Task: estimate the ML-r2SCAN meta-GGA result for the (100) surface of MnTiN2 in P4/nmm.
Answer: vacuum work function 3.39 eV

Task: estimate the ML-r2SCAN meta-GGA result for a dilute Y impurity in Au in P6/mmm.
Answer: E_sol relative to the pure solute element -2.47 eV